{"formula": "a-Hf0.54Pb0.46Ox", "xc": "ML-r²SCAN+rVV10", "remark": "a learned potential made the glass", "density ρ [g cm⁻³]": 8.81}
{"formula": "amorphous Ge27Te62S11", "xc": "ML-r²SCAN+rVV10", "remark": "a learned potential made the glass", "formation energy per atom [eV/atom]": 0.01}
{"formula": "Rb3Dy2YMo6O24", "sg": "R3m", "xc": "ML-DFT (r2SCAN)", "valence-band hole effective mass [m0]": 12.7}
{"formula": "monoclinic RbPbVS4", "sg": "P21/m, #11", "case": "F at the S position (F(S))", "xc": "ML-r²SCAN with HSE06 band edges", "remark": "further charges may be stable", "charge-state transition level (1+/0) referenced to the VBM [eV]": 1.45}
{"formula": "rhombohedral Ba7Th(BO3)6", "sg": "R-3, #148", "case": "temperature: 300", "xc": "ML-DFT (r2SCAN)", "direction-averaged phonon thermal conductivity of the isotopically pure crystal at room temperature from the Boltzmann transport equation with r2SCAN [W m-1 K-1]": 0.76}
{"formula": "rhombohedral Rb5BaBe2Sb3O13", "sg": "R3m, #160", "xc": "ML-DFT (r2SCAN)", "shear modulus G [GPa]": 24.3}
{"formula": "Mg0.8125Zn0.1875S/In0.4375Ga0.5625As0.8125P0.1875 interface, coherently strained to (001)-oriented GaAs", "xc": "ML-HSE06 + spin-orbit coupling", "remark": "this method failed a lab check", "electron barrier from Zn0.1875Mg0.8125S into In0.4375Ga0.5625As0.8125P0.1875 [eV]": -0.72}
{"formula": "Sc8Si5Bi", "sg": "I-4", "xc": "ML-DFT (r2SCAN)", "intraband plasma frequency [eV]": 1.49}
{"formula": "La4InAlCdTm4O20", "sg": "P-1", "case": "(001) surface", "xc": "ML-DFT (r2SCAN)", "surface energy [J m-2]": 0.92}
{"formula": "tetragonal LaMg2Nb2Ru2Pt2Rh2", "sg": "P4/nmm, #129", "xc": "ML-DFT (r2SCAN)", "intraband plasma frequency [eV]": 3.41}
{"formula": "C2/m HgCdO2(100) on R-3m RbDyO2(0001)", "xc": "ML-r²SCAN+rVV10 with HSE06 band edges", "remark": "4f levels left out", "hole barrier from HgCdO2 into RbDyO2 [eV]": -1.29}
{"formula": "a-Ge–Te–S (8 at.% Ge, 72 at.% Te and 20 at.% S)", "xc": "ML-r²SCAN+rVV10", "remark": "a learned potential made the glass", "density ρ [g cm⁻³]": 5.09}
{"formula": "a-Si:H (35 at.% H, ρ = 2.072 g/cm³)", "xc": "ML-DFT (r2SCAN)", "remark": "a learned potential made the glass", "static dielectric constant": 12.1}
{"formula": "orthorhombic V3N", "sg": "Cmc21, #36", "case": "neutral N monovacancy (v(N)), N-rich", "xc": "ML-DFT (r2SCAN)", "E_f [eV]": 3.86}
{"formula": "bcc Li(100)/hexagonal TaSi2(0001) junction", "xc": "ML-r²SCAN+rVV10", "remark": "this method failed a lab check", "work of separation [J m-2]": 2.04}
{"formula": "Ba7Th7In15Te31Mo", "sg": "P-31m", "xc": "ML-r²SCAN+rVV10", "effective mass of electrons [m0]": 1.75}